Within ML-r2SCAN, MgSi₂ (P6/mmm) is found to have an ω_p of 9.18 eV.